Machine-learning estimates, not calculations

MoN(10-10) on a TiAl(110) substrate by ML-predicted r2SCAN+rVV10 → work of separation (WoS) 3.97 J/m2
PtSi(011) on a Pt2B(10-10) substrate by ML-predicted r2SCAN+rVV10 → work of separation (WoS) 2.71 J/m2
TaSe3(001) on a Nb5Te4(100) substrate by ML-predicted r2SCAN+rVV10 → work of separation (WoS) 0.94 J/m2
GaAs(111)A on a hexagonal ZnS(0001)A [4H polytype] substrate by ML-predicted r2SCAN+rVV10 → work of separation (WoS) 1.14 J/m2